Estimated by a model fitted to DFT

## Cu(001)/LaInO₃(100) stack
ML-estimated r2SCAN+rVV10 results
remark: this method failed a lab check: a work of adhesion's change between two substrates
ideal work of separation (W_sep): 1.4 J/m2

## R3m NiS(11-20) covered by P6₃/mmc PtSb(10-11)
ML-estimated r2SCAN+rVV10 results
separation work: 1.4 J/m2

## P4/nmm BiOF(001) covered by P4₂/nmc HfO₂(100)
ML-estimated r2SCAN+rVV10 results
separation work: 0.8 J/m2

## I4/mcm Mo₅Ge₃(110) covered by P-3m1 Ta₂C(01-11)
ML-estimated r2SCAN+rVV10 results
separation work: 3.8 J/m2

## I4/mcm TlInSe₂(100) covered by Pmn2₁ AgCd₂GaS₄(010)
ML-estimated r2SCAN+rVV10 results
separation work: 0.4 J/m2

## R-3 MnTiO₃(01-12) covered by Pmc2₁ AlInN₂(100) [wurtzite (11-20)]
ML-estimated r2SCAN+rVV10 results
separation work: 3.1 J/m2

## F-43m BN(110) covered by P6₃/mmc Ti₂GaN(0001)
ML-estimated r2SCAN+rVV10 results
remark: this method failed a lab check: work of separation
separation work: 4.1 J/m2

## P21/m Ir4Si5(001) on Pm-3m TiTc(100)
ML-estimated r2SCAN+rVV10 results
separation work: 5.4 J/m2

## Fm-3m Ba₂MgWO₆(100) covered by Pm-3m RbMnF₃(100)
ML-estimated r2SCAN+rVV10 results
separation work: 2.1 J/m2

## I4/mmm Y₂BiO₂(101) covered by Pm-3m TmAu(100)
ML-estimated r2SCAN+rVV10 results
separation work: 2.1 J/m2

## Fm-3m KCl(110) covered by Pm-3m Na₃OCl(110)
ML-estimated r2SCAN+rVV10 results
separation work: 0.5 J/m2

## R-3m BaNiF₆(11-20) covered by P6₃mc InN(0001)A
ML-estimated r2SCAN+rVV10 results
separation work: 2.3 J/m2

## Fm-3m Au(110) on C2/m TiO(20-1)
ML-estimated r2SCAN+rVV10 results
separation work: 2.6 J/m2

## Ccce AuSn₄(010) covered by P2₁/c MoO₂(010)
ML-estimated r2SCAN+rVV10 results
separation work: 0.6 J/m2

## P2₁/c MoO₂(10-1) covered by Fm-3m Rh(111)
ML-estimated r2SCAN+rVV10 results
separation work: 2.3 J/m2

## Pm-3m NbIr3(110) on P63/mmc C(0001)
ML-estimated r2SCAN+rVV10 results
separation work: 1 J/m2

## F-43m ZnSe(110) covered by Fm-3m NbC(100)
ML-estimated r2SCAN+rVV10 results
remark: this method failed a lab check: work of separation
separation work: 0.5 J/m2

## Fm-3m LaTe(100) covered by Fd-3m LaPt₂(111)
ML-estimated r2SCAN+rVV10 results
separation work: 1.7 J/m2

## Im-3m Na(110) on Fm-3m Co2MnGa(110)
ML-estimated r2SCAN+rVV10 results
separation work: 1.4 J/m2

## 4H SiC(0001)A covered by P-6m2 MoP(0001)
ML-estimated r2SCAN+rVV10 results
remark: this method failed a lab check: work of separation
separation work: 5.5 J/m2

## Ama2 Sr₂SnS₄(010) covered by Pm-3m YZn(110)
ML-estimated r2SCAN+rVV10 results
remark: this method failed a lab check: work of separation
separation work: 1.1 J/m2

## Fm-3m YB₁₂(110) covered by P4₂/mnm IrO₂(100)
ML-estimated r2SCAN+rVV10 results
separation work: 4.4 J/m2

## Cmcm ZrSi(010) covered by P6₃/mmc Sr(0001)
ML-estimated r2SCAN+rVV10 results
separation work: 1.7 J/m2

## C2/m TiO(20-1) covered by Im-3m Cs(100)
ML-estimated r2SCAN+rVV10 results
separation work: 0.6 J/m2